A fitted model's guesses for materials that may not exist (not simulated directly):

compound & space group & system & functional & remark & result \\
\hline
Ge$_{0.63}$Te$_{0.22}$Se$_{0.15}$ glass & - & - & ML-r2SCAN+rVV10 & a learned potential made the glass & density 5.24 g/cm^3 \\
NbSi$_3$Sn$_{10}$Pd$_2$ & #123 & - & ML-hybrid DFT (HSE06) & - & estimated E$_{gap}$ 0.00 eV \\
AsAgO$_3$ & #54 & (100) face & ML-r2SCAN+rVV10 & - & ionization potential (IP) 6.46 eV \\
BiScSn$_6$O$_{16}$ & #12 & - & ML-DFT (r2SCAN) & - & shear modulus of elasticity 92 GPa \\
Ti$_3$V$_7$B$_9$ & #23 & - & ML-DFT (r2SCAN) & - & ΔH$_f$ -0.84 eV atom⁻¹ \\
Sc$_4$Ni$_3$Pt & #166 & - & ML-DFT (r2SCAN) & - & shear modulus of elasticity 47.9 GPa \\
Nb$_4$ZnC$_2$P & #160 & - & ML-DFT (r2SCAN) & - & electrical resistivity at 300 K 43.1 uOhm cm \\
CsAuSe & Cmcm & - & ML-r2SCAN and r2SCAN+rVV10 & - & ion-clamped dielectric constant 4.51 \\